Properties predicted by machine learning (not calculations):

When Ca2LaZn2Al7 in R-3m is calculated with ML-r²SCAN, the CIELAB lightness is 83.9.